A fitted model's guesses for real and hypothetical materials.

intermetallic Sc3InAl2 (P4/mmm, #123) was studied in ML-r2SCAN meta-GGA, where its ωp,min equals 2.84 eV.

Nb3CuN (niobium copper nitride) (Cmcm, #63) was studied in ML-r2SCAN meta-GGA, where its ωp,min equals 2.54 eV.

CaTa4Rh5 (Cm) was studied in ML-r2SCAN meta-GGA, where its ωp,min equals 2.01 eV.

Within ML-r2SCAN meta-GGA, Ir2O2F3 (C2/c, #15) is found to have an ωp,min of 0.64 eV.

Within ML-r2SCAN meta-GGA, Sr3Rh2P (R-3c) is found to have an ωp,min of 1.13 eV.

Hf3Pt (Cmcm) was studied in ML-r2SCAN meta-GGA, where its ωp,min equals 2.13 eV.

Within ML-r2SCAN meta-GGA, Dy3RuBe7 (Cmcm) is found to have an ωp,min of 2.05 eV.

LuMnGe (Pnma) was studied in ML-r2SCAN meta-GGA, where its ωp,min equals 1.48 eV.

Within ML-r2SCAN meta-GGA, intermetallic Zn2In3Sn4 (P2_1/m, #11) is found to have an ωp,min of 5.25 eV.

intermetallic Mg2FeMn3 (R-3m, #166) was studied in ML-r2SCAN meta-GGA, where its ωp,min equals 2.04 eV.

Au4Pt2Cu9Ca6Ba3 (P4/nmm, #129) was studied in ML-r2SCAN meta-GGA, where its ωp,min equals 2.01 eV.

intermetallic Ba4Cu2Zn3 (C2/m, #12) was studied in ML-r2SCAN meta-GGA, where its ωp,min equals 2.12 eV.

Y2Fe2Sb3 (yttrium iron antimonide) (Cmcm, #63) was studied in ML-r2SCAN meta-GGA, where its ωp,min equals 1.29 eV.

Zr2Co2Si (zirconium cobalt silicide) (Cmmm, #65) was studied in ML-r2SCAN meta-GGA, where its ωp,min equals 2.20 eV.

Within ML-r2SCAN meta-GGA, Cd2Zn2Ga5 (P-1) is found to have an ωp,min of 5.73 eV.

Within ML-r²SCAN+rVV10, SnZr2Sb4As4 (P3m1, #156) is found to have an ωp,min of 0.81 eV.

Cu2PdSiSe4 (I-42m) was studied in ML-r2SCAN meta-GGA, where its ωp,min equals 2.28 eV.

Within ML-r²SCAN+rVV10, Ba4SbP2 (Pmmm) is found to have an ωp,min of 1.12 eV.

Rh2In5Au2 (C2/m) was studied in ML-r2SCAN meta-GGA, where its ωp,min equals 3.99 eV.

Within ML-r2SCAN meta-GGA, intermetallic La3Ru2Al4 (C2/m, #12) is found to have an ωp,min of 2.15 eV.

Within ML-r2SCAN meta-GGA, Mg4IrNi (P4/mmm) is found to have an ωp,min of 4.44 eV.

Within ML-r2SCAN meta-GGA, Sr2Sc2Pt (C2/c) is found to have an ωp,min of 1.43 eV.

NbGe (niobium germanide) (P2_12_12_1, #19) was studied in ML-r2SCAN meta-GGA, where its ωp,min equals 1.75 eV.

MnFe14As (manganese iron arsenide) (Cmmm, #65) was studied in ML-r2SCAN meta-GGA, where its ωp,min equals 3.67 eV.